{"compound": "Li2Zn", "space_group": "R-3m, no. 166", "system": "(11-23) slab", "method": "ML-r²SCAN", "electron work function [eV]": 3.04}
{"compound": "ordered GaTe0.5S0.5", "space_group": "Pnnm, no. 58", "system": "300 K", "method": "ML-r²SCAN", "isotope-pure lattice thermal conductivity (LTC) [W/(m·K)]": 6.9}
{"compound": "Ba2CaWO6", "space_group": "Fm-3m", "system": "at 300 K", "method": "ML-r²SCAN", "isotope-pure lattice thermal conductivity (LTC) [W/(m·K)]": 2.92}
{"compound": "AgZr4In", "space_group": "C2/c, no. 15", "method": "ML-r²SCAN", "bare plasma frequency ωpl [eV]": 2.31}
{"compound": "Zr3ZnN", "space_group": "Cmcm, no. 63", "system": "(010) slab", "method": "ML-r²SCAN+rVV10", "surface energy [J/m2]": 2.04}
{"compound": "Ge6H16N6O6", "space_group": "P21/c, no. 14", "method": "ML-r²SCAN+rVV10", "hole effective mass mp* [mₑ]": 3.4}
{"compound": "K3YAc2S6", "space_group": "C2/m", "method": "ML-r²SCAN+rVV10", "formation enthalpy [eV per atom]": -2.19}
{"compound": "HfZrPdCu", "space_group": "Amm2, no. 38", "method": "ML-r²SCAN", "shear modulus G [GPa]": 36.5}
{"compound": "Ibam SiSe2(010) on Fm-3m MgO(100)", "method": "ML-r²SCAN+rVV10 with HSE06 band edges", "valence band offset ΔEv (positive if lower in the substrate) [eV]": -0.04}
{"compound": "V2AlC on 3C-SiC(110)", "method": "ML-r²SCAN with HSE06 band edges", "remark": "this method failed a lab check", "Schottky barrier height for electrons [eV]": 0.39}
{"compound": "F-43m GaP(110) on P42/ncm AuBr(001)", "method": "ML-r²SCAN+rVV10 with HSE06 band edges", "valence band offset ΔEv (positive if lower in the substrate) [eV]": 0.13}
{"compound": "ScSCl", "space_group": "Pmmn", "system": "Mg on Sc's site", "method": "an ML model of the study of a defect (r²SCAN+rVV10, against HSE06's band edges)", "remark": "further charges may be stable", "ΔHf of the defect at EF = E_VBM + Eg/2 in its most favorable growth limit [eV]": 0.54}
{"compound": "C20H24N2O10", "space_group": "P-1, no. 2", "method": "ML-GW (G₀W₀@r²SCAN)", "predicted band-gap energy [eV]": 4.96}
{"compound": "ZrFe3Ge2", "space_group": "P21/m", "system": "(10-2) surface", "method": "ML-r²SCAN", "surface energy [J/m2]": 1.64}
{"compound": "BaPt2Sn2", "space_group": "I41/amd", "method": "ML-r²SCAN", "K0 [GPa]": 75}
{"compound": "ZrAg2", "space_group": "Fd-3m", "system": "Ag and Zr on each other's sites, charge: 0", "method": "ML-r²SCAN", "total energy change on exchanging the positions of two nearby atoms [eV]": 1.03}
{"compound": "TiAlN2(001) [rock salt (100)]/InSe(0001) [P63/mmc] Schottky contact", "method": "ML-r²SCAN+rVV10 with HSE06 band edges", "remark": "this method failed a lab check", "Schottky barrier height for electrons [eV]": 0.15}
{"compound": "Gd2Y2GeC2", "space_group": "R-3m, no. 166", "system": "(01-12) slab", "method": "ML-r²SCAN", "electron work function [eV]": 2.77}
{"compound": "Fe2Pd2Ni", "space_group": "Immm, no. 71", "method": "ML-r²SCAN", "bare plasma frequency ωpl [eV]": 6.02}
{"compound": "Ca6GeO8", "space_group": "Fm-3m, no. 225", "system": "(100) slab", "method": "ML-RPBE", "RPBE adsorption energy of OH [eV]": 0.78}
{"compound": "CuGa2AsS2", "space_group": "I-4m2", "system": "N on S's site, in the growth that favours it most", "method": "ML-r²SCAN with HSE06 band edges", "remark": "further charges may be stable", "E_form (EF at midgap) [eV]": 2.31}
{"compound": "CdTa2O6", "space_group": "Pbcn, no. 60", "method": "ML-r²SCAN", "predicted band-gap energy [eV]": 4.11}
{"compound": "Sr2P2WO9", "space_group": "P-1, no. 2", "system": "O monovacancy (VO)", "method": "ML-DD-RSH-CAM", "remark": "further charges may be stable", "(+1/0) CTL above the VBM [eV]": 1.93}
{"compound": "Rb2MnS2", "space_group": "Ibam, no. 72", "system": "(010) slab, from the bulk band edges", "method": "ML-r²SCAN+rVV10", "ionization potential (IP) [eV]": 3.06}
{"compound": "Ca3Pd4Ga2", "space_group": "C2/m, no. 12", "method": "ML-r²SCAN", "formation enthalpy [eV per atom]": -0.75}
{"compound": "fcc Rh", "system": "dilute Sn dopant", "method": "ML-r²SCAN", "impurity solution energy relative to its pure element [eV]": -0.70}
{"compound": "Ca2CoSbO6", "space_group": "P-1", "method": "ML-r²SCAN+U, without spin-orbit coupling, over all directions", "electron band mass [mₑ]": 14.4}
{"compound": "Pm-3m TmTl(100) on I-42d CuInS2(101), fit 2", "method": "ML-r²SCAN+rVV10", "remark": "this method failed a lab check", "work of separation per unit area [J/m2]": 3.16}
{"compound": "InVO4", "space_group": "I-4, no. 82", "system": "(110) slab, from the bulk band edges", "method": "ML-r²SCAN+rVV10", "ionization potential (IP) [eV]": 8.91}
{"compound": "Sc6TcPd5", "space_group": "Cmmm", "method": "ML-r²SCAN", "predicted band-gap energy [eV]": 0.00}
{"compound": "Li2Sn6Te3MoAu5", "space_group": "P4mm, no. 99", "method": "ML-r²SCAN", "K0 [GPa]": 66}
{"compound": "Ba4PdTi2O10", "space_group": "Cmce, no. 64", "system": "Ti monovacancy (VTi)", "method": "ML-r²SCAN with HSE06 band edges", "remark": "further charges may be stable", "(+1/0) CTL above the VBM [eV]": 0.79}